| formula | symmetry | functional | states at the Fermi level [per eV per atom] |
|---|---|---|---|
| ZrCoNiZn | F-43m | ML-DFT-r2SCAN | 0.391 |